Neither calculated nor measured, every value below is a machine-learned model's estimate of what the named method would find. Some random noise has been added.

Within surrogate r²SCAN, the relaxed separation work for Pt(111) on A-type sesquioxide-structured La$_2$O$_3$(0001) with a sheet density of 5.3e14 B atoms per cm² where the two meet (remark: not checked against measurements) comes to about 1.7 J m-2.
The surrogate r²SCAN result for the relaxed separation work of Sn(100)/spinel-structured ZnAl$_2$O$_4$(001) with B at an areal density of 9.2 nm^-2 between film and substrate (remark: not checked against measurements) is 1.14 J m-2.
Density functional theory with surrogate r²SCAN puts the relaxed work of separation (impurity left on the energetically preferred surface) for ZrO$_2$(210) (polar orthorhombic hafnia type) covered first with 1.0e15 atoms/cm² of Cl and then with Na(110) (remark: not checked against measurements) at about 1.4 J m-2.
Based on surrogate HSE, the binding energy (positive if they attract) (between neutral defects) for the arsenic–manganese complex (As_{P}–Mn_{i}) in 3C-GaP is estimated at 0.7 eV.
If surrogate r²SCAN is used for Bi at a site normally held by Si at the plane of contact between Y$_2$In (relaxed from COD 1539401) and Si(111) (remark: an idealized interface), the resulting segregation energy per dopant atom is -2.0 eV.
Surrogate HSE | the complex formed by oxygen-site bromine and an interstitial nickel atom in tetragonal TiSrO$_{3}$ (I4/mcm) | E$_{b}$ (positive = bound) for neutral defects | -0.3 eV
The surrogate HSE prediction for the interstitial binding energy (relative to the existing neutral cluster and a distant neutral interstitial, positive if bound) of an interstitial Pt atom added to the Sn4V cluster in diamond cubic Si (Fd-3m) is 1.49 eV.
For a system consisting of an extra Zn atom between lattice sites at the interface of ScB$_2$ on SiGe(001) (remark: an idealized interface), the surrogate r²SCAN segregation energy is about -2.15 eV.
When one Au atom in an interstitial position at the interface of W on Si(110) (remark: an idealized interface) is treated with surrogate r²SCAN, the solute segregation energy (energy with the dopant at its preferred interface site less that with it in the semiconductor) is -3.0 eV.
Method: surrogate r²SCAN; property: energy of segregation (dopant at the optimal interface site minus dopant in the semiconductor); structure: substitutional In on the Si site placed at the HfRu-on-Si(001) interface (remark: an idealized interface); value: -1.3 eV.
Turning to the complex formed when the Mo_i defect joins a complex of one vacancy and two Be on adjoining lattice sites in diamond cubic Si (Fd-3m, No. 227) (remark: all defects neutral), the surrogate HSE interstitial-to-cluster binding energy amounts to about 2.5 eV.
The table lists the surrogate HSE complex binding energy (neutral pair from neutral constituents, energy cost of separating the pair) for a La$_\text{Ge}$-F$_\text{Si}$ pair in zinc blende SiGe (alloy in an ordered configuration) as 3.9 eV.
